Machine-learning estimates, not calculations

With surrogate DFT-HSE06, we obtain for the B–Mg complex (B_C–Mg_Si) in 4H-silicon carbide a binding energy of the complex (positive = bound) for (B_C–Mg_Si) (q = +1) formed from B_C (q = 0) + Mg_Si (q = +1) of 1.51 eV.

Calculations on the Mg–Mn complex (Mg_Hf–Mn_Hf) in hafnium oxide (HfO2) (space group Pca21) with estimated DFT-HSE06 yield a binding energy of the complex (positive = bound) for (Mg_Hf–Mn_Hf) (q = -2) formed from Mg_Hf (q = -2) + Mn_Hf (q = 0) of 0.2 eV.